ML estimates for known or invented materials (not first-principles results):

## Y$_{3}$O$_{2}$PdIn$_{3}$ (P-62m)
ML-r2SCAN meta-GGA results
second-order elastic constant C$_{12}$: 66 GPa

## BaLi$_{4}$La$_{4}$Zn$_{3}$P$_{8}$ (C2/c)
ML-r2SCAN meta-GGA results
second-order elastic constant C$_{12}$: 34 GPa

## La$_{2}$Hf$_{4}$RuPt intermetallic (Amm2)
ML-r2SCAN meta-GGA results
second-order elastic constant C$_{12}$: 67 GPa

## LaCoAlGa$_{2}$ intermetallic (P6$_{3}$/m)
ML-r2SCAN meta-GGA results
second-order elastic constant C$_{12}$: 47 GPa

## MoZr$_{3}$Pd$_{2}$ intermetallic (P4/mmm)
ML-r2SCAN meta-GGA results
second-order elastic constant C$_{12}$: 127 GPa

## Ca$_{2}$Fe$_{3}$V(PO$_{4}$)$_{6}$ (P1)
ML-r2SCAN+U results
second-order elastic constant C$_{12}$: 66 GPa

## CaSc$_{3}$Cu$_{4}$Ag$_{12}$ intermetallic (Immm)
ML-r2SCAN meta-GGA results
second-order elastic constant C$_{12}$: 78 GPa

## Hg$_{4}$Se$_{3}$S (Pmn2$_{1}$)
ML-r2SCAN+rVV10 results
second-order elastic constant C$_{12}$: 48 GPa